Estimated by a model fitted to DFT

wurtzite AlN, Ca on Al's site next to Na on Al's site by ML-predicted HSE06 -> complex binding energy for total charge +2 0.4 eV
wurtzite ZnO, As_O substitutional defect adjacent to the H interstitial by ML-predicted HSE06 -> binding energy (attraction positive) for As_O(+1) + H_i(+1) → As_O–H_i(+2) -0.2 eV
cubic BAs in F-43m, As_B-Te_As complex by ML-estimated HSE06 -> binding energy (positive if they attract) (As_B(0) + Te_As(+1) → As_B–Te_As(+1)) 0.33 eV
bulk 2H-MoS2, Al on Mo's site next to W on Mo's site by surrogate HSE06 (remark: shallow levels aren't counted) -> -2/-3 thermodynamic level (from VBM) 1.07 eV
alpha-quartz SiO2, one H atom in an interstitial position directly beside Fe at an interstitial site by surrogate HSE06 -> binding energy (attraction positive) for Fe_i(+1) + H_i(+1) → Fe_i–H_i(+2) -1.15 eV
SnO2, Ge(i), q = 0, rutile by estimated r2SCAN -> energy barrier for diffusion (excluding formation) 0.58 eV
HfO2, -4 state of Fe_Hf + V_Hf complex, polar orthorhombic by ML-predicted HSE06 -> rate-limiting migration barrier 2.58 eV
zinc-blende CdTe, O(Te) diffusing via V(Te) [+2] by estimated r2SCAN -> migration enthalpy 1.16 eV
rhombohedral LaAlO3, Mo on Al's site next to Mo on La's site by estimated HSE06 -> binding energy (positive if they attract) (Fermi level at the conduction band's bottom) 1.08 eV
HfSiO4 in I41/amd, interstitial Ge diffusion, zircon-type, charge -2 by ML-HSE06 -> migration barrier 0.83 eV
β-Ga2O3, Ni_Ga-V_Ga pair [-3] by estimated HSE06 -> migration energy 1.94 eV
orthorhombic Si2N2O, Mg_Si-Sn_Si pair by ML-predicted HSE06 (remark: shallow levels aren't counted) -> transition level below conduction band (+1/0) 6.18 eV
sphalerite ZnSe, single Na interstitial next to In substituting for Zn by ML-predicted HSE06 (remark: shallow levels aren't counted) -> +2/0 charge-state transition energy above the VBM 2.3 eV
cubic AlAs, O interstitial beside a B_Al substitution by estimated HSE06 -> binding energy of the pair in charge state 0 0.38 eV
m-ZrO2, Ga on Zr's site next to In on Zr's site by surrogate HSE06 (remark: shallow levels aren't counted) -> transition level above valence band (0/-2) 1.38 eV
SiGe, ordered as zinc blende (the real alloy is random), interstitial Al, q = -1 by ML-predicted r2SCAN -> energy barrier for diffusion (excluding formation) 1.05 eV